HfVSe4 (P2/m) by ML-r2SCAN+rVV10 → shear modulus 22 GPa
BeGa2Te2 (R-3m) by ML-r2SCAN+D4 → shear modulus 17 GPa
CuSi2GeTePt15 (P4/nmm) by ML-DFT-PBEsol → shear modulus 64 GPa
V3Te (No. 129) by ML-DFT-r2SCAN → shear modulus 30 GPa